Surrogate-model predictions

* baddeleyite-type hafnium(IV) oxide, Cd(Hf)-Te(O) complex: ML-estimated DFT-HSE06 binding energy (positive if they attract) (between neutral defects) 3.92 eV
* zincblende carborundum, H interstitial defect neighboring a vanadium interstitial defect: ML-predicted DFT-HSE06 binding energy (positive if they attract) (between neutral defects) 2.33 eV